Surrogate-model predictions

Co₂MnSi (110) on Nb₂B₃ (010)
functional: ML-r2SCAN+rVV10
work of separation: 4.1 J/m²

Fm-3m HgF2(111) on Pnma PbCl2(001)
functional: ML-r2SCAN+rVV10
work of separation: 0.5 J/m²

HfN (100) on PbSe (100)
functional: ML-r2SCAN+rVV10
remark: this method failed a lab check: work of separation
work of separation: 1.6 J/m²

NbAs (001) on Ru (0001)
functional: ML-r2SCAN+rVV10
work of separation: 5.3 J/m²

Gd₂BiO₂ (101) on Cu₂ZnSiS₄ (010)
functional: ML-r2SCAN+rVV10
remark: this method failed a lab check: work of separation
work of separation: 0.8 J/m²

La₃TaO₇ (110) on Li₂S (111)
functional: ML-r2SCAN+rVV10
work of separation: 1.4 J/m²

LaGa₂ (10-12) on BaO₂ (001)
functional: ML-r2SCAN+rVV10
remark: this method failed a lab check: work of separation
work of separation: 1.7 J/m²

ZrC (100) on NbGe₂ (10-10)
functional: ML-r2SCAN+rVV10
work of separation: 2.4 J/m²

Ni (111) on RuSe₂ (100)
functional: ML-r2SCAN+rVV10
remark: this method failed a lab check: work of separation
work of separation: 2.4 J/m²

Li (100) on Sr₂Ge (100)
functional: ML-r2SCAN+rVV10
remark: this method failed a lab check: work of separation
work of separation: 0.9 J/m²

Ir₃Ge₇ (110) on La₁₀Si₈O₃ (10-10)
functional: ML-r2SCAN+rVV10
work of separation: 2.4 J/m²

ZrNi₃ (0001) on ZrTe₂ (0001)
functional: ML-r2SCAN+rVV10
work of separation: 1.5 J/m²

Y₆WO₁₂ (11-20) on BaBr₂ (001)
functional: ML-r2SCAN+rVV10
work of separation: 0.8 J/m²

Pm-3n Cr3Si(100) on I4/mmm TiH2(112)
functional: ML-r2SCAN+rVV10
work of separation: 4 J/m²

CaCO₃ (10-11) on Pb₃O₄ (110)
functional: ML-r2SCAN+rVV10
work of separation: 0.6 J/m²

NbRu (111) on NaBr (100)
functional: ML-r2SCAN+rVV10
remark: this method failed a lab check: work of separation
work of separation: 0.9 J/m²